In place of calculations or measurements, all entries below give a machine-learned model's estimate of what the named method would yield. Some random noise has been added.

Checked the estimated r2SCAN interfacial work of separation (both surfaces relaxed, impurity retained by the one that binds it more strongly) for In(101) on HfN(001) (rock salt structure) with a sheet density of 7.1e14 S atoms per cm² trapped beneath the film (remark: not checked against measurements) and got 0.53 J/m2.
For the neutral-pair binding energy (positive when the pair is more stable than its separate neutral parts) of interstitial Zn with Re at a site normally held by Si as its nearest neighbour in silicon, estimated HSE06 yields 3.0 eV.
Entry for an extra Fe atom between lattice sites immediately neighbouring vanadium at a site normally held by Al in θ-Al2O3: estimated HSE06 pair binding strength (energy by which the neutral pair lies below its separate neutral constituents) = 2.3 eV.
The segregation energy (minimum dopant energy over interface sites minus its energy within the semiconductor) that estimated r2SCAN assigns to an interface between C49-TiSi2 and SiGe(001) containing Zn at a site normally held by Si (remark: an idealized interface) is about -1.0 eV.
Property: energy of segregation (dopant at the optimal interface site minus dopant in the semiconductor); system: Co at an interstitial site at the interface of Ge(110) with an overlayer of YSi (remark: an idealized interface); estimated r2SCAN value: -2.0 eV.
With the estimated r2SCAN functional, the segregation energy (dopant energy at the best interface site minus that inside the semiconductor) for N at a site normally held by Si in the interfacial region of CaPb3/Si(001) (remark: an idealized interface) works out to -2.56 eV.
The short answer is that the estimated r2SCAN relaxed separation work for the Ni(001)/O-ended delafossite-type PtCoO2(0001) interface after the addition of 6.3 H atoms per square nanometre (remark: not checked against measurements) is 1.92 J/m².
For the vacancy-dopant cluster SV in Ge (Fd-3m) with an extra Ag atom between lattice sites attached (remark: all defects neutral), the estimated HSE06 interstitial trapping energy is about 3.37 eV.
Our estimated HSE06 estimate of the association energy (energy released on pairing, with all species neutral) for Fe substituting for Ge and W at a site normally held by Ge in adjacent positions in the SiGe, ordered as zinc blende (the real alloy is random) lattice is about 0.5 eV.
Estimated r2SCAN predicts the interfacial dopant segregation energy for N at an interstitial site at the interface of Si(001) with an overlayer of La (remark: an idealized interface) to be -2.91 eV.
Note on YSi (CrB type) on Ge(001) with interstitial Au at the interface (remark: an idealized interface): interface segregation energy with estimated r2SCAN is -2.5 eV.
For reference, the estimated r2SCAN separation energy per unit area (after relaxation, impurity kept on the side that minimizes the energy) for Sr(111)/anti-CdI2-type Ta2C(01-11) with 5.0e14 Ti atoms per square centimetre between film and substrate (remark: not checked against measurements) is 1.35 J/m².
Result for a single B4V defect in silicon with one Na atom in an interstitial position attached (remark: all defects neutral), estimated HSE06 level, interstitial trapping energy: 3.85 eV.
What does estimated r2SCAN+rVV10 give for the film-substrate work of separation (including relaxation, with the impurity remaining on the surface where it is more stable) of AgMg(110) on rhombohedral MoB2-type MoB2(10-14) with an amount of N equivalent to 1/3 ML between them (remark: this method has passed no lab check, and failed one on pairs that react)? 3.1 J/m².
For GaP with one Sb atom in place of a host P atom sitting right next to C on the P sublattice, the pair binding strength (energy by which the neutral pair lies below its separate neutral constituents) expected from estimated HSE06 is 0.4 eV.
